Rough figures, taken from calculations and perturbed at random

When S on O's site next to S on O's site in wurtzite ZnO [P63mc] is calculated with approximate DFT-HSE06, the association energy (isolated defects minus complex) for (S_O–S_O)[0] formed from S_O[0] + S_O[0] is -0.07 eV.
We ran approximate DFT-HSE06 on a pair made of Si-site C and Si-site Sn in quartz (SiO2) [P3_221, no. 154] (remark: the host may rearrange around C_Si–Sn_Si(-1)) and found that its (0/-) level relative to the valence band maximum is 6.04 eV.
When F on O's site next to N on O's site in cubic Sc2O3 [Ia-3] is calculated with approximate DFT-HSE06, the (-/2-) level relative to the valence band maximum is 5.61 eV.
We ran approximate DFT-HSE06 on C on S's site next to O on S's site in 2H-MoS2 [P63/mmc] (remark: C_S–O_S(0) has its parts in two layers; C_S–O_S(-1) has its parts in two layers) and found that its (0/-) level relative to the valence band maximum is 0.9 eV.
When a pair made of Hf-site Ti and a vacant O site in baddeleyite-type HfO2 is calculated with approximate DFT-HSE06, the association energy (isolated defects minus complex) for neutral defects is 0.76 eV.
We ran approximate DFT-HSE06 on Al on Zn's site next to In on Zn's site in zinc-blende ZnSe [F-43m] and found that its (2+/0) level relative to the valence band maximum is 1.91 eV.
When a pair made of Al-site La and a vacant O site in alpha-Al2O3 is calculated with approximate DFT-HSE06, the association energy (isolated defects minus complex) for (La_Al–Va_O)[2+] formed from La_Al[0] + Va_O[2+] is 2.47 eV.
When a pair made of Y-site Hf and Y-site Hf in C-type Y2O3 is calculated with approximate DFT-HSE06, the association energy (isolated defects minus complex) for neutral defects is -0.1 eV.